# Output of a DFT surrogate (not first-principles results)

[an ML model of a learned potential] amorphous As24Ga14Te62: ρ_mass = 5.3 g/cm3
[ML-r2SCAN] ScCu2Si2Ni6 (P-62m, #189), neutral Si vacancy (V(Si)), μ_Si at the Si-rich limit: energy of formation = 3.2 eV